Values estimated by a neural network for materials that may not exist (not simulated directly):

| compound | space group | case | theory | remark | result |
|---|---|---|---|---|---|
| Pd2Rh4Zr2B | I4/mmm, no. 139 | neutral Rh-site vacancy (V(Rh)), Rh-rich conditions | ML-r²SCAN | - | defect formation enthalpy ΔH_f 1.8 eV |
| InTlY2P4Se12 | R-3m, no. 166 | - | ML-r2SCAN+rVV10 | - | electron effective mass m* 0.6 m_e |
| melt-quenched amorphous Si-Sr-Al-O-N (cation ratio Si:Sr:Al = 47:27:26, N/(N+O) = 0.21) | - | - | ML-r²SCAN | a learned potential made the glass | predicted gap with tail states 3.4 eV |
| Al2BaO4 | P6122, no. 178 | - | ML-r²SCAN | - | electron effective mass m* 0.5 m_e |
| SnSr2PbSe4 | Cmcm, no. 63 | - | ML-HSE | - | predicted energy gap 1.3 eV |
| TaLa3O7 | Cmcm, no. 63 | vacancy-mediated La self-diffusion, ion charge: 2, path: the easiest | ML-r2SCAN on a learned potential's paths | - | migration barrier E_m 1.8 eV |
| Sn2Fe2Ce | I4/mmm, no. 139 | - | ML-r²SCAN | - | plasma energy ħω_p 2.5 eV |
| Pb2Be6Lu2O6S7 | P-4m2, no. 115 | (101) surface | ML-r²SCAN | - | surface energy γ 0.8 J/m² |